Estimates for ideal, clean interfaces

Calculations on P-3m1 SrMg2As2(10-11) on I4/mcm TlInSe2(100) with surrogate r2SCAN+rVV10 yield a work of separation of 0.3 J/m².

With surrogate r2SCAN+rVV10, we obtain for Rh(001) on Ti-ended Ti2AlN(0001) (211 MAX structure) (remark: this method has passed no lab check, and failed one on pairs that react) a work of separation of 6.8 J/m².

With surrogate r2SCAN+rVV10, we obtain for Fm-3m YH2(110) on P63/mmc Dy(10-10) a work of separation of 1.8 J/m².

With surrogate r2SCAN+rVV10, we obtain for cubic Ti₃AlC(100) deposited on cubic aluminum phosphide (110) (remark: this method failed a lab check: work of separation) a work of separation of 1.9 J/m².

Calculations on cubic ScPt(110) deposited on hexagonal gallium nitride (11-20) with surrogate r2SCAN+rVV10 (remark: this method failed a lab check: work of separation) yield a work of separation of 3.2 J/m².

With surrogate r2SCAN+rVV10, we obtain for cubic rhodium(111) deposited on orthorhombic lanthanum ferrite (110) (remark: this method failed a lab check: work of separation) a work of separation of 1.4 J/m².

With surrogate r2SCAN+rVV10, we obtain for cubic copper(111) deposited on cubic palladium(100) a work of separation of 3.7 J/m².

Calculations on hexagonal magnesium telluride (10-10) deposited on hexagonal barium aluminate (0001) with surrogate r2SCAN+rVV10 yield a work of separation of 1.2 J/m².

Calculations on hexagonal PtSn(10-10) deposited on monoclinic Pt₅Se₄(001) with surrogate r2SCAN+rVV10 yield a work of separation of 1.2 J/m².

Calculations on orthorhombic nickel germanide (001) deposited on tetragonal NbRu(110) with surrogate r2SCAN+rVV10 yield a work of separation of 3.6 J/m².

With surrogate r2SCAN+rVV10, we obtain for tetragonal Ta₂Ni(110) deposited on cubic terbium arsenide (100) a work of separation of 2.9 J/m².

With surrogate r2SCAN+rVV10, we obtain for tetragonal copper aluminum disulfide (110) deposited on monoclinic bismuth dioxide (100) a work of separation of 0.9 J/m².